Compound, Functional, Remark, Predicted E_g (Tauc) [eV]
amorphous Zr50Ta50 oxide, ML-r2SCAN with HSE06's shift, a learned potential made the glass; this method failed a lab check, 4.8